GaZr₂Si (Amm2) / ML-r2SCAN / estimated band gap 0.0 eV